Estimates, from a fitted model

# ML-estimated fundamental gap [electron-volts]; ML-estimated polycrystalline shear modulus [GPa]; ML-estimated highest zone-center phonon frequency [cm⁻¹]; ML-estimated linear thermal expansion coefficient [ppm/°C]; ML-estimated volume modulus [GPa]
HfKS4Y | 2.44 22 370 12 42.4
Sr3Si(SbSe4)2 | 1.35 17 420 17 35.1
In2S2Te | 1.98 12 330 7.7 22.1
Cl2NO | 3.44 4.5 1500 40 7.3
SiV4Se8 (F-43m, no. 216) | 0.34 33 460 12 74
LiSc5Si4S8 | 1.46 43 470 11 73
Cu3NbS3.78Se0.22 | 2.53 26 430 11 43.7
CuAl0.75Ga0.25Br4 | 3.83 9 390 20 16.7
K2Pt0.4Pd0.6Cl6 | 1.82 8 350 41 16.2
Cu2Pb0.67Si0.33S3 | 1.03 25 500 10 71
LiEuSiS4 (Ama2, no. 40) | 2.01 19 550 13 42.8
Co0.97Fe0.03AgO2 | 1.59 57 650 7.1 176
Na3Ga3As4 (Pnna, no. 52) | 1.24 19 270 22 39.2
Ca2Sb1.8V0.2O7 | 4.17 80 830 10 161
Ru0.2AsBr0.8S (P21/c, no. 14) | 1.59 11 410 24 16.8
Ni2PbO2 | 1.42 31 580 14 76
NaIn5Ag2Te9 | 0.87 12 210 12 29.7
HfS0.31Se1.69 | 1.25 25 280 13 37.1
Cs3Ta9(SO8)4 | 3.81 46 1100 8 75
GaSb0.89As0.11 | 0.64 35 240 6.6 58
Na2.6K0.4YCl6 | 6.31 10 280 32 19.1
KHfAsO5 | 5.00 41 970 9 72
Dy2Ti0.5Sn1.5O7 | 4.08 90 770 8 189
Sn1.5Si1.5N4 | 2.78 100 1000 4.5 185